# Estimates from a network trained on simulations for materials that may not exist (not first-principles results)

Calculations on triclinic AcBiTaV₅O₁₈ in P1 with ML-r2SCAN yield a formation energy of -2.65 eV/atom.

Calculations on a N-on-O substitution in trigonal Na₁₄Cd₂O₉ in P3̄ with ML-HSE06 (remark: further charges may be stable) yield a transition level above valence band (+1/0) of 0.85 eV.